Estimated by a model fitted to DFT

## cubic CdTe (110)/tetragonal CuGaS₂ (110)
ML-predicted r2SCAN+rVV10 results
work of separation: 0.24 J/m²

## cubic HfW₂ (110)/rhombohedral InF₃ (10-14)
ML-predicted r2SCAN+rVV10 results
remark: this method failed a lab check: work of separation
work of separation: 3.15 J/m²

## rhombohedral KPrO₂ (10-14)/cubic ZnS (100)
ML-predicted r2SCAN+rVV10 results
work of separation: 1.05 J/m²

## Pm-3m LaMg(110) on P4/mmm CoPt(101)
ML-predicted r2SCAN+rVV10 results
work of separation: 3.51 J/m²

## Al (001) on a BeO (10−10) (wurtzite structure) substrate
ML-predicted r2SCAN+rVV10 results
remark: this method failed a lab check: a work of adhesion's change between two substrates
work of separation: 0.41 J/m²

## monoclinic Ni₃Sn₄ (100)/tetragonal YB₄ (100)
ML-predicted r2SCAN+rVV10 results
work of separation: 2.57 J/m²

## hcp Os (0001)/tetragonal NbAs (001)
ML-predicted r2SCAN+rVV10 results
work of separation: 5.47 J/m²

## tetragonal Zr₂Ni (110)/cubic ZrB₁₂ (111)
ML-predicted r2SCAN+rVV10 results
work of separation: 6.9 J/m²

## cubic CaS (100)/cubic LiBr (100)
ML-predicted r2SCAN+rVV10 results
work of separation: 0.73 J/m²

## R-3m YOF(0001) on Fm-3m ThO2(111)
ML-predicted r2SCAN+rVV10 results
work of separation: 1.62 J/m²

## A15 Nb₃Te (110)/β-KBiS₂ (10-14)
ML-predicted r2SCAN+rVV10 results
remark: this method failed a lab check: work of separation
work of separation: 2.68 J/m²

## trigonal HfTe₂ (0001)/cubic ZrB₁₂ (111)
ML-predicted r2SCAN+rVV10 results
work of separation: 0.5 J/m²

## Pnma IrGe(011) on P42/mnm TaO2(110)
ML-predicted r2SCAN+rVV10 results
work of separation: 1.29 J/m²

## rhombohedral GeTe (11-20)/rhombohedral LaAlO₃ (11-20)
ML-predicted r2SCAN+rVV10 results
work of separation: 0.71 J/m²

## hexagonal ZrNi₃ (0001)/orthorhombic BaI₂ (001)
ML-predicted r2SCAN+rVV10 results
remark: this method failed a lab check: work of separation
work of separation: 0.91 J/m²

## orthorhombic AuSn₄ (001)/hexagonal Zr (10-11)
ML-predicted r2SCAN+rVV10 results
work of separation: 2.89 J/m²

## orthorhombic LaYO₃ (100)/tetragonal Rb₂HgO₂ (001)
ML-predicted r2SCAN+rVV10 results
work of separation: 0.33 J/m²

## orthorhombic Ta₃S₂ (010)/tetragonal TaO₂ (101)
ML-predicted r2SCAN+rVV10 results
work of separation: 0.68 J/m²

## rutile IrO₂ (110)/cubic TaC (100)
ML-predicted r2SCAN+rVV10 results
work of separation: 2.94 J/m²

## NiAl (110) on a Si-terminated W₅Si₃ (110) (W5Si3 structure) substrate
ML-predicted r2SCAN+rVV10 results
remark: this method has passed no lab check, and failed one on pairs that react
work of separation: 2.83 J/m²

## fcc Pb (111)/cubic V₃Sn (111)
ML-predicted r2SCAN+rVV10 results
work of separation: 2.28 J/m²

## tetragonal AlInAs₂ (001) [zincblende (100)]/cubic InP (100)
ML-predicted r2SCAN+rVV10 results
work of separation: 1.73 J/m²

## I4/mcm Cr5B3(001) on Pm-3m LaAlO3(110)
ML-predicted r2SCAN+rVV10 results
remark: this method failed a lab check: work of separation
work of separation: 2.27 J/m²

## tetragonal AlInAs₂ (001) [zincblende (100)]/orthorhombic Te₂SO₇ (010)
ML-predicted r2SCAN+rVV10 results
work of separation: 0.29 J/m²